Sr3Zr2VSi12 in #119; ML-r²SCAN; resistivity ρ at 300 K 61 micro-ohm cm
Pr4Ho8Zn9In15 in #10; ML-r²SCAN; resistivity ρ at 300 K 47 micro-ohm cm
CeRh2GeSi in #107; ML-r²SCAN; resistivity ρ at 300 K 27.5 micro-ohm cm
NiAu2Zn2 in C2/m; ML-r²SCAN; resistivity ρ at 300 K 7.1 micro-ohm cm
MnRu3Si4 in #160; ML-r²SCAN; resistivity ρ at 300 K 29.2 micro-ohm cm
EuCr2Si2 in #139; ML-PBEsol; resistivity ρ at 300 K 34.7 micro-ohm cm
RhIn7 in #225; ML-PBEsol with spin–orbit coupling; resistivity ρ at 300 K 21.8 micro-ohm cm
YMg11Pt in #12; ML-r²SCAN; resistivity ρ at 300 K 15.6 micro-ohm cm
La2ZnSi3 in Fmmm; ML-r²SCAN; resistivity ρ at 300 K 42.0 micro-ohm cm
rhodium ditelluride (RhTe2) in #164; ML-r²SCAN; resistivity ρ at 300 K 35.5 micro-ohm cm
MgV7Mo4 in #164; ML-r²SCAN; resistivity ρ at 300 K 60 micro-ohm cm
SrLa17Mg2Co12Ge2Au2 in Imm2; ML-PBEsol; resistivity ρ at 300 K 158 micro-ohm cm
Y2Sc2BCl5 in C2/m; ML-PBEsol with spin–orbit coupling; resistivity ρ at 300 K 90 micro-ohm cm
Y5Th5Ge6 in P63/mcm; ML-r²SCAN; resistivity ρ at 300 K 123 micro-ohm cm
YGe in #63; ML-r²SCAN; resistivity ρ at 300 K 27.2 micro-ohm cm
InMoN2 in #131; ML-PBEsol; resistivity ρ at 300 K 39.5 micro-ohm cm